Estimated by a model fitted to DFT

* monoclinic ZrO2 [P21/c], Cd on Zr's site next to W on Zr's site: ML-estimated DFT-HSE06 (remark: shallow levels aren't counted) (+/0) charge transition level below the CBM 4.41 eV
* molybdenite (MoS2) [P6_3/mmc, hexagonal], pair made of W incorporated on the Mo sublattice and Ti incorporated on the Mo sublattice (W(Mo)–Ti(Mo)): ML-DFT-HSE06 complex binding energy ((Ti(Mo)-W(Mo))× from Ti(Mo)× + W(Mo)×, positive if bound) -0.13 eV
* 4H-SiC [P63mc], Al on Si's site next to Cl on C's site: surrogate DFT-HSE06 complex binding energy (neutral pair from neutral constituents, positive if bound) 3.68 eV
* zinc-blende Si0.5Ge0.5, pair made of a Na interstitial and Bi incorporated on the Si sublattice (Na(i)–Bi(Si)), an ordered alloy: ML-DFT-HSE06 (remark: shallow levels aren't counted) (2+/0) charge transition level above the VBM 0.66 eV
* In2O3 [Ia-3], Ta migration by the interstitial mechanism, bixbyite, charge +2: estimated DFT-HSE06 migration barrier 1.86 eV
* InP, vacancy-assisted diffusion of substitutional K on In sites, q=-5: surrogate DFT-r2SCAN migration barrier 2.07 eV
* HfO2 [Pca21], B on Hf's site next to F on O's site: ML-estimated DFT-HSE06 complex binding energy (neutral pair from neutral constituents, positive if bound) 5.37 eV
* β-Ga2O3 [C2/m, monoclinic], pair made of Mg incorporated on the Ga sublattice and La incorporated on the Ga sublattice (Mg(Ga)–La(Ga)): ML-predicted DFT-HSE06 complex binding energy ((La(Ga)-Mg(Ga))× from La(Ga)× + Mg(Ga)×, positive if bound) 0.38 eV
* zircon-type O4SiZr, pair made of a vacant Zr site and Sn incorporated on the Si sublattice (Va(Zr)–Sn(Si)): ML-DFT-HSE06 (remark: shallow levels aren't counted) (0/2-) charge transition level above the VBM 1.74 eV
* GaInO4Zn [P2/m, monoclinic], pair made of Mg incorporated on the Ga sublattice and Be incorporated on the Ga sublattice (Mg(Ga)–Be(Ga)), an ordered alloy: ML-estimated DFT-HSE06 complex binding energy ((Be(Ga)-Mg(Ga))× from Be(Ga)× + Mg(Ga)×, positive if bound) 0.56 eV
* Si, pair made of a Mn interstitial and Be at a substitutional site (Mn(i)–Be(Si)): surrogate DFT-HSE06 complex binding energy ((Be(Si)-Mn(i))× from Be(Si)′′ + Mn(i)••, positive if bound) 2.1 eV
* GaN, pair made of a F interstitial and Hf incorporated on the Ga sublattice (F(i)–Hf(Ga)): estimated DFT-HSE06 complex binding energy (neutral pair from neutral constituents, positive if bound) 3.55 eV